Estimates, from a fitted model

# ML-estimated bandgap [eV]; ML-estimated high-frequency dielectric constant; ML-estimated bulk modulus B [gigapascals]; ML-estimated thermal conductivity [W/mK]; ML-estimated volume per atom [Å³]
Pb1.2Hg1.8SO5: 3.3 4.5 39.4 1.16 16.81
TlGeBr3: 2.8 5.0 13.8 0.346 33.3
Zn0.96Cd0.04Sb (Pbca): 0.57 21 54 2.78 24.7
Tl4CdCl6: 3.6 4.2 20.6 0.360 28.9
Ge4As4Ru: 1.0 17 86 3.51 19.86
KTiTe4P5O23: 3.3 3.5 43.6 1.79 13.88
P0.97V0.03Ir24O41: 1.4 9 264 15.1 10.94
Li2ZnGe3S8: 3.2 4.9 34.0 1.97 21.4